Machine-learning estimates, not calculations

## fcc silver(100) with a tetragonal yttrium disilicide (001) overlayer
ML-r²SCAN+rVV10 results
work of separation: 2.5 J/m²

## I4/mmm HfH2(101) on Im-3m Nb(110)
ML-r²SCAN+rVV10 results
work of separation: 3.4 J/m²

## rhodium(111) coating on TiAl-terminated antiperovskite-structured Ti3AlN(111)
ML-r²SCAN+rVV10 results
remark: this method has passed no lab check, and failed one on pairs that react
work of separation: 6 J/m²

## F-43m DyNiSb(100) on Fm-3m SnTe(100)
ML-r²SCAN+rVV10 results
work of separation: 1.5 J/m²

## palladium(111) coating on Ti-terminated Mn5Si3-structured pentatitanium trisilicide (10−11)
ML-r²SCAN+rVV10 results
remark: this method has passed no lab check, and failed one on pairs that react
work of separation: 4.6 J/m²

## rhodium(001) coating on anti-CdI2-structured diniobium carbide (01−11)
ML-r²SCAN+rVV10 results
remark: this method has passed no lab check, and failed one on pairs that react
work of separation: 4.9 J/m²

## P21/m TaS3(10-1) on Pnma Ir3Si4(100)
ML-r²SCAN+rVV10 results
work of separation: 1 J/m²

## cubic nickel monoaluminide (110) with a D0a TaNi3(010) overlayer
ML-r²SCAN+rVV10 results
work of separation: 4.1 J/m²

## Ag(111) on In2O3(01−12) (corundum structure)
ML-r²SCAN+rVV10 results
remark: this method failed a lab check: a work of adhesion's change between two substrates
work of separation: 1.3 J/m²

## orthorhombic indium(I) bromide (010) with a wurtz-stannite Cu2HgSiS4(110) overlayer
ML-r²SCAN+rVV10 results
work of separation: 0.3 J/m²

## R-3m BaGeF6(10-10) on P-1 HfZrO4(001) [baddeleyite (001)]
ML-r²SCAN+rVV10 results
work of separation: 0.7 J/m²

## cubic SiGe(110) with a cubic silver oxide (110) overlayer
ML-r²SCAN+rVV10 results
work of separation: 2.7 J/m²

## cubic potassium selenide (110) with a cementite-type Cr3C(010) overlayer
ML-r²SCAN+rVV10 results
remark: this method failed a lab check: work of separation
work of separation: 1.2 J/m²

## Cmcm ScSi(010) on Fm-3m Rh(100)
ML-r²SCAN+rVV10 results
work of separation: 4.7 J/m²

## tetragonal tin(100) with a cubic cobalt disilicide (110) overlayer
ML-r²SCAN+rVV10 results
work of separation: 1.7 J/m²

## R-3m NaLuS2(10-14) on Fm-3m K2Te(110)
ML-r²SCAN+rVV10 results
work of separation: 0.5 J/m²

## K(110) on Mo2C(110) (ζ-Fe2N structure)
ML-r²SCAN+rVV10 results
remark: this method has passed no lab check, and failed one on pairs that react
work of separation: 1.1 J/m²

## I41/amd Sn(100) on Pbcn CaNb2O6(100)
ML-r²SCAN+rVV10 results
remark: this method failed a lab check: work of separation
work of separation: 0.3 J/m²

## L-Mg2NF(100) with a tetragonal lanthanum copper oxyselenide (101) overlayer
ML-r²SCAN+rVV10 results
work of separation: 1.2 J/m²

## P6/mmm ScB2(10-11) on Fm-3m PtIn2(110)
ML-r²SCAN+rVV10 results
work of separation: 2.2 J/m²

## tetragonal cobalt distannide (110) with a tetragonal Zr2Ni(110) overlayer
ML-r²SCAN+rVV10 results
work of separation: 4.2 J/m²

## orthorhombic CaAg(001) with a rock-salt holmium monosulfide (100) overlayer
ML-r²SCAN+rVV10 results
work of separation: 1.2 J/m²

## rhombohedral aluminum fluoride (01-12) with a fcc copper(111) overlayer
ML-r²SCAN+rVV10 results
remark: this method failed a lab check: work of separation
work of separation: 0.4 J/m²

## rhombohedral TlErS2(0001) with a L10 platinum manganese (001) overlayer
ML-r²SCAN+rVV10 results
remark: this method failed a lab check: work of separation
work of separation: 0.9 J/m²

## tetragonal tin dioxide (100) with an AuCu3-type TmIn3(110) overlayer
ML-r²SCAN+rVV10 results
remark: this method failed a lab check: work of separation
work of separation: 2.3 J/m²

## nickel monoaluminide (110) coating on orthorhombic perovskite-structured strontium hafnate (001)
ML-r²SCAN+rVV10 results
remark: this method failed a lab check: a work of adhesion's change between two substrates
work of separation: 1.4 J/m²

## Im-3m Ta(110) on P-3m1 CaMg2Sb2(0001)
ML-r²SCAN+rVV10 results
remark: this method failed a lab check: work of separation
work of separation: 1.6 J/m²

## cubic carbon(110) with a rhombohedral lanthanum aluminate (10-14) overlayer
ML-r²SCAN+rVV10 results
work of separation: 1.2 J/m²

## Pnma MoGe2(001) on P42/mnm MgSb2O6(100)
ML-r²SCAN+rVV10 results
remark: this method failed a lab check: work of separation
work of separation: 2.2 J/m²

## Pnnm CaBr2(010) on R-3m CdCN2(01-12)
ML-r²SCAN+rVV10 results
work of separation: 0.4 J/m²

## Ruddlesden-Popper Ca3Ti2O7(100) with a monoclinic CuAl(10-1) overlayer
ML-r²SCAN+rVV10 results
remark: this method failed a lab check: work of separation
work of separation: 1.5 J/m²

## orthorhombic nickel monosilicide (111) with a NaTl-type LiGa(100) overlayer
ML-r²SCAN+rVV10 results
work of separation: 2.5 J/m²